Formula & Symmetry & Theory & Remark & ω_max(Γ) [1/cm] \\
\hline
CuTi2N3 & R-3m & ML-r²SCAN & without LO-TO splitting & 742 \\
brannerite-type thorium titanate & - & ML-HSE & without LO-TO splitting & 777 \\
LaPt2B & P6_222 & ML-r²SCAN & without LO-TO splitting & 643 \\
Na4CuAuAs2 & C2/m & ML-r²SCAN & without LO-TO splitting & 272 \\